Machine-learning estimates, not calculations

Fm-3m CeO2(111) grown on C2221 Y3TaO7(110) by estimated r2SCAN+rVV10 => work of separation 2.1 J/m²
Fd-3m ZrMo2(110) grown on P21/c LaTaO4(001) by estimated r2SCAN+rVV10 (remark: this method failed a lab check: work of separation) => work of separation 2.2 J/m²